Estimates, from a fitted model

compound | ML-estimated polycrystalline Young's modulus [GPa]
Cu3DySr2O7 = 170
InCs = 16.6
Ni3Co2 = 224
B6Cd3Co2Ge4Sm6 = 156
ZrTiMoNbHfC5 (#225) = 438
HSi2 (#181) = 59
Zr5Sn = 122
Ti3CuC2 = 242